| formula | space group | functional | energy of formation [eV/atom] |
|---|---|---|---|
| Sr3Co2Te6 | #12 | ML-r2SCAN+U | -1.00 |